Formula, Theory, Remark, Work of separation [J/m²]
"NbAs(001) on top of Gd2Ti2O7(110), coincidence cell 2", ML-r2SCAN+rVV10, this method failed a lab check, 1.59
Fm-3m ThN(111) on Fm-3m TiN(100), ML-r2SCAN+rVV10, this method failed a lab check, 2.23
NaCl(100) on top of MnPt(001), ML-r2SCAN+rVV10, this method failed a lab check, 0.62
Si3Ge(210) [diamond structure (310)] on top of ScAlN2(010) [wurtzite (10-10)], ML-r2SCAN+rVV10, this method failed a lab check, 2.26
Y5Ge3(0001) on top of IrP3(110), ML-r2SCAN+rVV10, this method failed a lab check, 3.28
SrMoO4(101) on top of BeO(10-10), ML-r2SCAN+rVV10, this method failed a lab check, 0.75
SrO(100) on top of Ca2Ge(011), ML-r2SCAN+rVV10, this method failed a lab check, 0.76
Fm-3m NaF(100) on Cmc21 Si2N2O(010), ML-r2SCAN+rVV10, this method failed a lab check, 1.28
F-43m ZnTe(100) on R-3m Ba2NF(0001), ML-r2SCAN+rVV10, this method failed a lab check, 0.79
AlGaN2(010) [wurtzite (10-10)] on top of TiC(100), ML-r2SCAN+rVV10, this method failed a lab check, 1.80
MgCl2(0001) on top of bcc W(111), ML-r2SCAN+rVV10, this method failed a lab check, 0.42
"Fd-3m ZrMo2(110) on F-43m Li2AgSb(110), fit 2", ML-r2SCAN+rVV10, this method failed a lab check, 2.46
Ag3PS4(100) on top of Ta6S(001), ML-r2SCAN+rVV10, this method failed a lab check, 3.37
HfC(100) on top of c-BN(110), ML-r2SCAN+rVV10, this method failed a lab check, 0.88
Cmcm ZrGe2(010) on P31c Si3N4(10-10), ML-r2SCAN+rVV10, this method failed a lab check, 2.63
CaP(10-10) on top of BAs(110), ML-r2SCAN+rVV10, this method failed a lab check, 1.56
Ta4AlC3(0001) on top of Ca(111), ML-r2SCAN+rVV10, this method failed a lab check, 2.39
LaOBr(001) on top of SrGd2O4(100), ML-r2SCAN+rVV10, this method failed a lab check, 0.27
"R-3m RbDyO2(10-14) on Fd-3m Si(100), fit 3", ML-r2SCAN+rVV10, this method failed a lab check, 1.26
InGaZnO4(11-20) on top of cubic CdS(110), ML-r2SCAN+rVV10, this method failed a lab check, 0.84
KF(100) on top of cubic ZrO2(110), ML-r2SCAN+rVV10, this method failed a lab check, 0.84
"Pm-3m CsPbBr3(100) on Pm-3m BaSnO3(100), fit 2", ML-r2SCAN+rVV10, this method failed a lab check, 1.02
P63/mmc Ti(10-10) on Pnma CaH2(011), ML-r2SCAN+rVV10, this method failed a lab check, 1.96
NaCl(110) on top of ZrS3(001), ML-r2SCAN+rVV10, this method failed a lab check, 0.23
HfMo2(100) on top of BaSnO3(110), ML-r2SCAN+rVV10, this method failed a lab check, 3.74
Re(10-10) on top of VH2(111), ML-r2SCAN+rVV10, this method failed a lab check, 3.52
I4/mmm NbGa3(001) on P42/mnm SnO2(101), ML-r2SCAN+rVV10, this method failed a lab check, 2.47
Cu(111) on top of AgCuS(100), ML-r2SCAN+rVV10, this method failed a lab check, 1.74
R-3m As(0001) on Pnnm RuSb2(010), ML-r2SCAN+rVV10, this method failed a lab check, 0.54
CrO2(100) on top of CuBS2(101), ML-r2SCAN+rVV10, this method failed a lab check, 1.12
SrMoO4(112) on top of BaMg2Bi2(0001), ML-r2SCAN+rVV10, this method failed a lab check, 0.74
KCl(100) on top of Sb2Se3(100), ML-r2SCAN+rVV10, this method failed a lab check, 0.16